Q: What does ML-r²SCAN give for hexagonal Lu₅Ge₃B [P6₃/mcm]?
A: The reflectance at 650 nm is 45.6 %.

Q: What does ML-r²SCAN give for tetragonal intermetallic Sc₂Mg₃Ni [P4/mmm]?
A: The cohesive energy Ec is 3.14 eV atom⁻¹.

Q: What does ML-r²SCAN give for monoclinic TiPt₃Sb₅ (titanium platinum antimonide) [P2₁/c]?
A: The calculated density is 10.5 g/cc.

Q: What does ML-r²SCAN give for monoclinic ordered KGaTe₀.₂Se₁.₅S₀.₃ [C2]?
A: The longitudinal piezoelectric g constant maximised over direction is 51 mV m/N.

Q: What does ML-r2SCAN + SOC give for rhombohedral Sr₄OCl₆ [R3]?
A: The spin splitting of the conduction band is 0.0 meV.

Task: estimate the ML-r²SCAN result for Ta6InSn2Pd12 [P4/mmm].
Answer: transverse sound velocity 2.11 km s⁻¹

Q: What does ML-r2SCAN+U give for AgRh3(CO3)4 [R32]?
A: The elastic constant C13 is 105 GPa.

Task: estimate the ML-r2SCAN+rVV10 result for triclinic Cs₂AgAuI₆ (cesium silver gold iodide) [P1] (at 300 K).
Answer: heat-capacity-weighted anharmonic linewidth (% of frequency) 7.90